Estimates for ideal, clean interfaces

Cmcm NiB(010) on I4/mmm K2MgH4(001) by ML-predicted r²SCAN+rVV10 (remark: this method failed a lab check: work of separation) -> ideal work of separation (W_sep) 0.53 J/m²
fcc Pt(110) with a β-W(100) overlayer by ML-predicted r²SCAN+rVV10 -> ideal work of separation (W_sep) 6.09 J/m²
tetragonal ZrO2(001) with a hexagonal WN(10-10) overlayer by ML-predicted r²SCAN+rVV10 (remark: this method failed a lab check: work of separation) -> ideal work of separation (W_sep) 0.73 J/m²
cubic KCl(110) with an orthorhombic AuSn4(010) overlayer by ML-predicted r²SCAN+rVV10 (remark: this method failed a lab check: work of separation) -> ideal work of separation (W_sep) 0.28 J/m²
hexagonal Mn5Ge3(10-10) with an antiperovskite Ti3AlN(110) overlayer by ML-predicted r²SCAN+rVV10 -> ideal work of separation (W_sep) 3.76 J/m²
Fm-3m BaO(100) on Pnma CaH2(011) by ML-predicted r²SCAN+rVV10 -> ideal work of separation (W_sep) 0.72 J/m²
tetragonal Bi2OS2(001) with a tetragonal Zr5Te4(110) overlayer by ML-predicted r²SCAN+rVV10 (remark: this method failed a lab check: work of separation) -> ideal work of separation (W_sep) 0.66 J/m²
I4/mcm Ba3SiO5(001) on R-3m BaNiF6(10-10) by ML-predicted r²SCAN+rVV10 -> ideal work of separation (W_sep) 1.13 J/m²
cubic BeSe(110) with a monoclinic Nb2O5(111) overlayer by ML-predicted r²SCAN+rVV10 -> ideal work of separation (W_sep) 0.59 J/m²
L12 HfIr3(110) with a hcp Os(10-11) overlayer by ML-predicted r²SCAN+rVV10 -> ideal work of separation (W_sep) 5.68 J/m²
cubic GaSb(111)A with a hexagonal V2AlC(0001) overlayer by ML-predicted r²SCAN+rVV10 (remark: this method failed a lab check: work of separation) -> ideal work of separation (W_sep) 2.97 J/m²
Pm-3m HfRu(100) on I-42m Cu2CdSiTe4(001) by ML-predicted r²SCAN+rVV10 (remark: this method failed a lab check: work of separation) -> ideal work of separation (W_sep) 2.48 J/m²
trigonal Ti2O(01-11) with a hexagonal Mg(10-11) overlayer by ML-predicted r²SCAN+rVV10 -> ideal work of separation (W_sep) 1.87 J/m²
hexagonal La(0001) with a tetragonal Sn(100) overlayer by ML-predicted r²SCAN+rVV10 -> ideal work of separation (W_sep) 2.32 J/m²
rhombohedral BaGeF6(10-10) with a B2 HoRh(100) overlayer by ML-predicted r²SCAN+rVV10 (remark: this method failed a lab check: work of separation) -> ideal work of separation (W_sep) 1.48 J/m²
cubic Co2MnGa(111) with a C15 ScNi2(100) overlayer by ML-predicted r²SCAN+rVV10 -> ideal work of separation (W_sep) 4.43 J/m²